Estimates, from a fitted model

Keep in mind that the ML-estimated elastic constant C12 of PInNb$_2$ is 88 GPa.